Rough figures, taken from calculations and perturbed at random

{"formula": "HfZrO4", "sg": "Pc", "case": "La_Zr-Ta_Hf pair, an ordered alloy", "xc": "approximate HSE06", "remark": "some electrons of La_Zr–Ta_Hf(-4) may be the host's own; some electrons of Ta_Hf(-3) may be the host's own", "binding energy (positive if they attract) (La_Zr(-1) + Ta_Hf(-3) → La_Zr–Ta_Hf(-4)) [eV]": 0.11}
{"formula": "monoclinic HfO2", "case": "niobium on the hafnium site next to a Sc_Hf substitution", "xc": "approximate HSE06", "0/-1 thermodynamic level (from VBM) [eV]": 4.71}
{"formula": "4H-SiC", "sg": "P63mc", "case": "B on Si's site next to Cl on C's site", "xc": "approximate HSE06", "charge transition level (0/-1) below the conduction band minimum [eV]": -0.24}